Surrogate-model predictions

compound, symmetry, system, theory, result
cubic Sc2O3, Ia-3, Al on Sc's site next to Sb on Sc's site, ML-predicted HSE06, "pairing energy (neutral pair from neutral constituents, positive means attraction) 0.25 eV"
4H-SiC, "P63mc, no. 186", "diffusion of C-site Ba via C vacancies, q=-4", ML-predicted r2SCAN, migration barrier 4.47 eV